Machine-learning estimates, not calculations

P42/mnm GeO2(100) on I-42d CuGaTe2(110)
functional: ML-predicted r²SCAN+rVV10
work per unit area to separate the interface into two free surfaces: 0.59 J/m2

P-3m1 La2O3(01-11) on F-43m GaAs(111)A
functional: ML-predicted r²SCAN+rVV10
work per unit area to separate the interface into two free surfaces: 1.06 J/m2

Fm-3m KH(100) on Pnnm CaCl2(010)
functional: ML-predicted r²SCAN+rVV10
work per unit area to separate the interface into two free surfaces: 0.32 J/m2

Mo2B(211) deposited on bcc W(110)
functional: ML-predicted r²SCAN+rVV10
work per unit area to separate the interface into two free surfaces: 5.94 J/m2

I4/mmm WSi2(101) on P-3m1 Mg3Sb2(10-11)
functional: ML-predicted r²SCAN+rVV10
remark: this method failed a lab check: work of separation
work per unit area to separate the interface into two free surfaces: 1.15 J/m2

Mo2N(001) deposited on Bi4Se3(0001)
functional: ML-predicted r²SCAN+rVV10
work per unit area to separate the interface into two free surfaces: 1.51 J/m2

Ir(001) on top of rhenium diboride-type ReB2(11−20)
functional: ML-predicted r²SCAN+rVV10
remark: this method has passed no lab check, and failed one on pairs that react
reversible work per unit area to separate the interface into two free surfaces: 5.8 J/m2

CuZn(110) on top of orthorhombic perovskite-type LaInO3(010)
functional: ML-predicted r²SCAN+rVV10
remark: this method failed a lab check: a work of adhesion's change between two substrates
reversible work per unit area to separate the interface into two free surfaces: 2 J/m2

Ir(111) on MgB2(10−11) (aluminium diboride structure)
functional: ML-predicted r²SCAN+rVV10
remark: this method has passed no lab check, and failed one on pairs that react
reversible work per unit area to separate the interface into two free surfaces: 3.91 J/m2

Mo3Si(100) deposited on BaTe(100)
functional: ML-predicted r²SCAN+rVV10
remark: this method failed a lab check: work of separation
work per unit area to separate the interface into two free surfaces: 1.53 J/m2

P63/mmc Mg(10-10) on P63/m Nb3S4(10-10)
functional: ML-predicted r²SCAN+rVV10
work per unit area to separate the interface into two free surfaces: 1.31 J/m2

Ti2N(110) deposited on Rb2O(111)
functional: ML-predicted r²SCAN+rVV10
remark: this method failed a lab check: work of separation
work per unit area to separate the interface into two free surfaces: 0.76 J/m2

Ta(100) deposited on LaSF(001)
functional: ML-predicted r²SCAN+rVV10
remark: this method failed a lab check: work of separation
work per unit area to separate the interface into two free surfaces: 1.79 J/m2

Pm-3n Nb3Sn(100) on Fm-3m TbN(100)
functional: ML-predicted r²SCAN+rVV10
remark: this method failed a lab check: work of separation
work per unit area to separate the interface into two free surfaces: 2.54 J/m2

SiTe2(10-10) deposited on Al(110)
functional: ML-predicted r²SCAN+rVV10
work per unit area to separate the interface into two free surfaces: 0.89 J/m2

Rb2PtCl6(111) deposited on PdSe(100)
functional: ML-predicted r²SCAN+rVV10
work per unit area to separate the interface into two free surfaces: 0.4 J/m2

Ag(110) deposited on Ca(100)
functional: ML-predicted r²SCAN+rVV10
work per unit area to separate the interface into two free surfaces: 1.76 J/m2

Os(0001) deposited on NdBO3(011)
functional: ML-predicted r²SCAN+rVV10
remark: this method failed a lab check: work of separation
work per unit area to separate the interface into two free surfaces: 1.07 J/m2

I4/mcm Ta2Si(211) on I4/mcm Ta2Ni(211)
functional: ML-predicted r²SCAN+rVV10
work per unit area to separate the interface into two free surfaces: 5.09 J/m2

MnIr(110) deposited on LiBr(110)
functional: ML-predicted r²SCAN+rVV10
remark: this method failed a lab check: work of separation
work per unit area to separate the interface into two free surfaces: 0.79 J/m2

Sn(100) deposited on CaF2(111)
functional: ML-predicted r²SCAN+rVV10
remark: this method failed a lab check: work of separation
work per unit area to separate the interface into two free surfaces: 0.3 J/m2

K(110) on top of rock salt-type TaC(110)
functional: ML-predicted r²SCAN+rVV10
remark: this method has passed no lab check, and failed one on pairs that react
reversible work per unit area to separate the interface into two free surfaces: 1.33 J/m2

P-3m1 PtSe2(0001) on Pm-3m LuPd(111)
functional: ML-predicted r²SCAN+rVV10
work per unit area to separate the interface into two free surfaces: 1.88 J/m2

BaI2(001) deposited on Nd2O2Se(0001)
functional: ML-predicted r²SCAN+rVV10
work per unit area to separate the interface into two free surfaces: 0.43 J/m2